Throughout this document, values are a machine-learned model's estimates of what the named functional would produce, not calculations or measurements. Some random noise has been added.

With exchange and correlation described by ML-HSE06, the binding energy (energy released when two neutral defects form a neutral pair) for one Se atom in place of a host N atom with the F_N substitutional defect as its nearest neighbour in GaN (P63mc) is 0.1 eV.
For a system consisting of the interface between Cu(111) and orthorhombic perovskite-type NaTaO3(010) containing 7.8e14 atoms/cm² of F (remark: this method failed a lab check: a work of adhesion's change between two substrates), the ML-r2SCAN+rVV10 relaxed work of adhesion is 1.0 J/m².
For the pair stabilization energy (energy saved by combining two neutral defects into a neutral complex) of an extra Pt atom between lattice sites directly beside the Zr_i defect in Ge, ML-HSE06 yields about 0.9 eV.
For the nearest-neighbour configuration of Cu at an interstitial site and H at a site normally held by C in 3C-SiC, ML-HSE06 gives the binding energy (separated minus paired, all defects neutral) as about 3.4 eV.
System: a substitutional Ag atom as a nearest neighbour of Ga occupying one Ge site in Ge (Fd-3m); functional: ML-HSE06; pair dissociation energy (energy needed to split the neutral pair into isolated neutral defects): about 0.3 eV.
Entry for the W_i defect where PdTe (relaxed from COD 1538227) meets Si(111) (remark: an idealized interface): ML-r2SCAN dopant segregation energy (positive if the dopant prefers the semiconductor interior to every interface site) = -1.7 eV.
The short answer is that the ML-HSE06 pair stabilization energy (energy saved by combining two neutral defects into a neutral complex) for interstitial Pd and substitutional Be on the Zr site side by side in HfZrO4 (Pc) is about 6.51 eV.
ML-r2SCAN puts the segregation energy (best interface site versus semiconductor bulk, negative values favour pile-up) for interstitial N at an interface site in the YPt3/Ge(111) stack (remark: an idealized interface) at -2.2 eV.
Within the ML-HSE06 approximation, the capture energy (drop in energy on adding one neutral interstitial to the neutral cluster) for a vacancy with three Be on neighbouring lattice sites in Si (Fd-3m) with N at an interstitial site attached takes the value about 4.0 eV.
The predicted cluster binding energy (isolated neutral vacancy and dopants minus the neutral cluster) for the Mg2SV complex in Si (Fd-3m), using ML-HSE06, is 6.1 eV.
